Surrogate-model predictions

estimated r²SCAN+rVV10 predicts that a Fm-3m Rh(100)/P2/c ZnWO4(010) junction (remark: this method failed a lab check: work of separation) has a work of separation of 1.19 J m-2.
estimated r²SCAN+rVV10 gives a P6_3/mmc Zn(0001)/Fm-3m Al(100) junction a work of separation of 1.38 J m-2.